compound  space group  theory  cohesive energy [eV/atom]
CuPdCaGe$_2$  I$\bar{4}$m2  ML-DFT (r2SCAN)  4.14
Sn$_2$CuCoTi$_2$  I$\bar{4}$2d  ML-r2SCAN+rVV10  4.66
Au$_2$Be$_2$Sr$_5$  Cmce  ML-DFT (r2SCAN)  2.78
RbNbGa2O6  Pna21  ML-DFT (r2SCAN)  5.38
YSn$_5$KO$_{12}$  R$\bar{3}$  ML-r2SCAN+rVV10  5.16
FeSb$_2$N$_2$S$_3$  I4/mmm  ML-DFT (r2SCAN)  3.50
TaVGa4Pt2  P4332  ML-DFT (r2SCAN)  4.92
Sc2MnAg3  P63/mmc  ML-DFT (r2SCAN)  3.43
NbC2Pd6  C2/m  ML-DFT (r2SCAN)  5.23
Zr$_5$ScV$_6$N$_{12}$  P2/c  ML-DFT (r2SCAN)  6.52
Sc$_2$Li$_2$Sr$_2$BaO$_5$S$_2$  I4/mmm  ML-DFT (r2SCAN)  5.58
K$_3$PO$_4$  Pmn2$_1$  ML-DFT (r2SCAN)  4.49
HgBi4S8  C2/c  ML-r2SCAN+rVV10  3.00
HfTi$_2$Zr  P4/mmm  ML-DFT (r2SCAN)  5.32
GaMo2N5  P-3  ML-DFT (r2SCAN)  5.04
Ba3Rh4Pd4  Pn-3  ML-DFT (r2SCAN)  4.28
Si$_5$Bi$_4$Be$_2$Te$_{13}$  C2  ML-r2SCAN+rVV10  3.26
Nd3SnMo8H21O5  P1  ML-r2SCAN+rVV10  4.20
Ca$_2$S$_3$  C2/c  ML-DFT (r2SCAN)  4.44
GaPt$_4$Dy$_2$Ge  P4/mmm  ML-DFT (r2SCAN)  5.77
Bi$_2$CoLa$_5$  Pnma  ML-r2SCAN+rVV10  4.64
K18RbAl9Ge8O39  P21  ML-DFT (r2SCAN)  4.91
SmZn8In3  P3m1  ML-DFT (r2SCAN)  2.03
Sr$_2$GeIrRh  P6/mmm  ML-DFT (r2SCAN)  4.52
LiScZrON2  P-4  ML-r2SCAN+rVV10  6.35
Nb$_4$Ra$_2$O$_7$  I4/mmm  ML-DFT (r2SCAN)  6.37
InAu$_6$Pd  Amm2  ML-DFT (r2SCAN)  3.51
Hf3VC3  Cmcm  ML-DFT (r2SCAN)  7.52
VZr$_2$Ge$_7$C$_2$  Pmma  ML-DFT (r2SCAN)  5.17
CaBa$_4$Sb$_3$O$_{12}$  Im$\bar{3}$m  ML-DFT (r2SCAN)  5.11
SnIrO$_4$  P2$_1$  ML-DFT (r2SCAN)  4.95
Y6RhPt2Ag  R3  ML-DFT (r2SCAN)  5.21